Predictions of a model fitted to DFT for real and hypothetical materials (not first-principles results).

RbScIn2C4O13 (C2/c) by ML-DD-RSH-CAM with spin-orbit coupling => predicted band gap 8.15 eV
BaAgSb (P6_3/mmc) by ML-r²SCAN and r²SCAN+rVV10 => static dielectric constant 20.2
amorphous Si44Te31Se25 by ML-r²SCAN with HSE06's shift (remark: a learned potential made the glass; this method failed a lab check) => predicted Tauc gap 1.56 eV
Sr2CdP2 (Cmc2_1), praseodymium-on-strontium substitution (Pr(Sr)) by ML-r²SCAN with HSE06 band edges (remark: further charges may be stable; 4f levels left out) => transition level above valence band (+1/0) 1.58 eV
MgSnAs2 (I-42d), (105) surface by an ML model of the study of adsorption in HSE06 (starting from r²SCAN's structures) => adsorption energy of H by HSE06 -0.15 eV
largely disordered Cd3Al/amorphous HfO2 interface by ML-r2SCAN meta-GGA (remark: a learned potential made the glass; this method failed a lab check) => effective work function 3.66 eV
RbLiHgTe2 (P4_2/m) by ML-r2SCAN meta-GGA (remark: without LO-TO splitting) => highest zone-center phonon 315 cm-1
Au13Ga2 (P4/mmm), (102) surface by ML-r2SCAN meta-GGA => surface energy 0.80 J/m2